At the ML-DFT-r2SCAN level, a rhombohedral Fe(H2PO4)3(10-11) slab (space group #167) shows an ionization potential of 7.32 eV.
According to ML-DFT-r2SCAN, glassy Zr0.58Si0.25Hf0.17O2 (remark: a learned potential made the glass) has a static dielectric constant of 16.5.
At the ML-r2SCAN+rVV10 level, monoclinic La2ICl5 (space group #8) shows an estimated band gap of 3.54 eV.
According to ML-DFT-PBEsol, Nb12W3C14 (space group C222) has a shear modulus of 204 GPa.
At the ML-r2SCAN+rVV10 with HSE06 band edges level, cubic InAs(110) on rhombohedral AgInO2(01-12) shows a valence offset (film less substrate) of 1.26 eV.
At the ML-RPBE level, a cubic ScHfCo4(111) slab (space group #216) shows an adsorption energy of H by RPBE of -0.71 eV.
At the ML-r2SCAN+rVV10 with HSE06 band edges level, scheelite-type CaZnF4(001) on SiO2(100) (P4_2/mnm) shows a valence offset (film less substrate) of -1.85 eV.
According to ML-DFT-r2SCAN, glassy Ca0.46B0.44W0.1O1.42 (remark: a learned potential made the glass) has a static dielectric constant of 9.3.